ML-r2SCAN meta-GGA predicts that K3RuH7 (space group P42/mnm) (remark: without LO-TO splitting) has a top optical phonon of 2040 cm-1.
ML-r2SCAN meta-GGA gives BaCa(HAsO₄)₂ (space group P2₁/c) (remark: without LO-TO splitting) a top optical phonon of 3090 cm-1.
ML-r2SCAN meta-GGA gives Zr₆ReO₁₂ (space group R3̄) (remark: without LO-TO splitting) a top optical phonon of 719 cm-1.
ML-r2SCAN+rVV10 gives Ba₃Sr₂₁Si₁₆P₃₂ (space group P2₁/c) (remark: without LO-TO splitting) a top optical phonon of 543 cm-1.
ML-HSE06 hybrid DFT gives CaSn₄Se₆ (space group P1) (remark: without LO-TO splitting) a top optical phonon of 228 cm-1.
ML-r2SCAN+rVV10 predicts that LiNbN₂ (space group R3̄m) (remark: without LO-TO splitting) has a top optical phonon of 702 cm-1.
ML-r2SCAN meta-GGA predicts that AgBi3O2(PO4)2 (space group P1) (remark: without LO-TO splitting) has a top optical phonon of 1049 cm-1.
ML-r2SCAN meta-GGA predicts that H₅As₃O₁₀ (space group P1̄) (remark: without LO-TO splitting) has a top optical phonon of 3612 cm-1.